These calculated values have been blurred a little, so none is exact

o-HfO2 (Pca21), defect pair of substitutional Zr on the Hf site and an O self-interstitial; approximate HSE06; binding energy (positive if they attract) (Zr_Hf(0) + O_i(0) → Zr_Hf–O_i(0)) -0.05 eV